ML estimates for possibly hypothetical materials (not first-principles results).

Calculations on a (0001)-oriented trigonal Gd2Se6Sr surface in No. 162 with ML-r2SCAN+rVV10 yield an ionization potential (IP) of 5.9 eV.
With ML-DFT-r2SCAN, we obtain for Zn0.71Pb0.29Ox glass (remark: a learned potential made the glass) an ε_s of 16.
With ML-r2SCAN+rVV10, we obtain for the TiS3 monolayer/graphite interface an unrelaxed W_sep of 0.3 J m⁻².
With ML-r2SCAN+rVV10 with HSE06 band edges, we obtain for a hydrogen interstitial in tetragonal Cd4MgTe5 in No. 119 (growth conditions giving the lowest defect formation energy) (remark: further charges may be stable) a defect formation enthalpy with the Fermi energy at midgap of 2.0 eV.
Calculations on monoclinic Ga4GeO8(20-1) on rhombohedral LaCuO2(01-12) with ML-r2SCAN+rVV10 with HSE06 band edges yield a VBO (Ga4GeO8 − LaCuO2) of -3.0 eV.
Calculations on YGa2 on Si(001) with ML-DFT-r2SCAN yield an interface energy of 0.7 J m⁻².
Calculations on tetragonal CaCdMn2O in No. 129 with ML-DFT-r2SCAN yield a ΔH_f of -1.1 eV per atom.
Calculations on a (11-20)-oriented hexagonal MnRu5 surface in No. 189 with ML-DFT-r2SCAN yield a work function φ of 4.4 eV.
Calculations on cubic BIn3Y4 in No. 229 with ML-DFT-r2SCAN yield a G of 38 GPa.
Calculations on orthorhombic CrHf4N3 in No. 57 with ML-DFT-r2SCAN yield a ΔH_f of -1.4 eV per atom.
Calculations on rhombohedral IrMn3Zr2 in No. 166 with ML-DFT-r2SCAN yield a ΔH_f of -0.4 eV per atom.
With ML-DFT-r2SCAN, we obtain for the (10-13) surface of NbBeB in P63/mmc a work function φ of 4.2 eV.
With ML-DFT-r2SCAN, we obtain for tetragonal La2MnO2P2Rh in No. 115 a bulk modulus B of 89 GPa.
With ML-DFT-HSE06, we obtain for a (100) slab of orthorhombic YDS (Y2Si2O7) in No. 62 (from the bulk band edges) an ionization potential (IP) of 8.8 eV.
With ML-DFT-r2SCAN, we obtain for triclinic Bi6Ca2O18Os3Pd in No. 1 a ΔH_f of -1.4 eV per atom.
With ML-DFT-r2SCAN, we obtain for orthorhombic GaGeHf3 in No. 65 a G of 89 GPa.
With ML-DFT-r2SCAN, we obtain for monoclinic O8Si3Sr in No. 15 a m_e* of 2.4 m0.
Calculations on Y8HfSi7O28 in P21212 with ML-revTPSS yield a ΔH_f of -3.4 eV per atom.
Calculations on the MoSSe monolayer (S side down)/Ni(110) interface with ML-r2SCAN+rVV10 with HSE06 band edges (remark: this method failed a lab check) yield a barrier height Φ_Bn of 0.7 eV.
With ML-DFT-r2SCAN, we obtain for the (101) surface of Co2Pt in I4/mmm a work function φ of 4.6 eV.
Calculations on a neutral O vacancy in Zn2Zr3O8 in P4332 (O-rich) with ML-DFT-r2SCAN yield an E_f of 5.5 eV.
Calculations on monoclinic Al4K3Li6MnP7 in No. 4 with ML-GW (G0W0@r2SCAN) yield a predicted band gap of 1.8 eV.
With ML-DFT-HSE06, we obtain for monoclinic BaO5Sb2Zn in No. 14 an optical dielectric constant of 3.8.
With ML-r2SCAN+rVV10, we obtain for hafnium tellurium zirconium oxynitride glass (Hf0.78Te0.17Zr0.05O1.53N0.313) (remark: a learned potential made the glass) a dens. of 8.6 g/cm^3.
With ML-HSE06 with spin–orbit coupling, we obtain for Si0.28125Ge0.71875/In0.625Ga0.375P on Si(001) (remark: this method failed a lab check) a CBO (In0.625Ga0.375P − Si0.28125Ge0.71875) of 0.0 eV.
With ML-DFT-r2SCAN, we obtain for CsBrO3 in R3m a predicted band gap of 4.6 eV.
With ML-DFT-r2SCAN, we obtain for rhombohedral Cr3Nb2Si in No. 166 an electrical resistivity at 300 K of 28 micro-ohm cm.
Calculations on monoclinic C12H9BrClN3O3 in No. 9 with ML-r2SCAN+rVV10 yield a m_e* of 8 m0.
With ML-DFT-HSE06, we obtain for a bismuth vacancy in cubic Au3Bi4La3 in No. 220 (remark: further charges may be stable) a (+/0) donor level above the valence band of 0.6 eV.
With ML-r2SCAN+rVV10 with HSE06 band edges, we obtain for an orthorhombic Pt3Ge2(001) contact on tetragonal AgGaS2(103) (remark: this method failed a lab check) a barrier height Φ_Bn of 1.1 eV.
Calculations on tetragonal Ir3LiSb2 in No. 123 with ML-DFT-r2SCAN yield a G of 57 GPa.
With ML-r2SCAN+rVV10, we obtain for orthorhombic CaCl2(010) on top of hexagonal Ti2GaC(0001) (remark: this method failed a lab check) a work of interfacial separation of 1.5 J m⁻².